Output of a DFT surrogate for real and hypothetical materials (not calculations).

[ML-r2SCAN+rVV10] F10Li2OVW (P-1, triclinic) (remark: without LO-TO splitting): highest-frequency Γ mode without LO–TO splitting = 972 1/cm
[ML-r2SCAN with HSE06 band edges] LaH2 on O-terminated diamond(001) (remark: this method failed a lab check): Schottky barrier Φn = 3.90 eV
[ML-DFT-r2SCAN] copper containing dissolved sulfur at 400 kelvin: grain-boundary segregation free energy ΔG_seg = -1.04 eV
[ML-r2SCAN+rVV10] Imma BaAg2(112) on P63/mmc MoSe2(0001) (remark: this method failed a lab check): ideal work of separation (W_sep) = 0.73 J m-2
[an ML model of a dielectric-dependent hybrid with spin–orbit coupling] SrZrO3/BiAl0.75Ga0.25O3 on PbSnO3(001) (remark: this method failed a lab check): conduction band discontinuity ΔEc (positive if higher in the second layer) = -1.93 eV
[ML-r2SCAN+rVV10] a-(ZrO2)0.47(HfO2)0.251(Ta2O5)0.093(SiO2)0.186 (remark: a learned potential made the glass): ρ = 6.28 g cm⁻³
[ML-DFT-r2SCAN] Mg4Rh3Ag intermetallic (R-3m, rhombohedral): predicted band-gap energy = 0.00 eV
[ML-DFT-r2SCAN] MgZr on amorphous ZrO2 (remark: a learned potential made the glass; this method failed a lab check): effective workfunction Φ_eff = 3.57 eV